Surrogate-model predictions

formula & method & remark & work of interfacial separation [J m-2] \\
\hline
TiGa$_3$(112) [I4/mmm] on an AlN(11$\bar{2}$0) [P6$_3$mc] substrate & surrogate r²SCAN+rVV10 & this method failed a lab check: work of separation & 2.1 \\
R-3m NaInS2(10-14) on R-3c PrAlO3(01-12) & surrogate r²SCAN+rVV10 & - & 0.9 \\